Surrogate-model predictions for possibly hypothetical materials (not calculations).

According to ML-r²SCAN+rVV10, C18H13FO2 (P3) has a formation energy of -0.1 eV per atom. At the ML-r²SCAN+rVV10 level, amorphous Si40Al40Ti12Y8 oxide (remark: a learned potential made the glass) shows a density of 3.0 g/cm³.